ML-r2SCAN shifted to the HSE06 gap gives Cs$_{8}$Y$_{2}$Te$_{2}$H$_{4}$Se$_{3}$ (P$\bar{4}$2m, no. 111) a n$_{o}$(589 nm) of 2.05.
ML-r2SCAN shifted to the HSE06 gap predicts that Cu2NpCl4 (I4/m) has a n$_{o}$(589 nm) of 2.20.
ML-r2SCAN shifted to the HSE06 gap gives KAgEuNbO5 (P4/nmm) a n$_{o}$(589 nm) of 2.07.
ML-r2SCAN+U shifted to the HSE06 gap gives Cs$_{2}$Ga$_{2}$Fe$_{2}$S$_{2}$O$_{11}$ (P6$_{3}$/mmc, no. 194) a n$_{o}$(589 nm) of 1.77.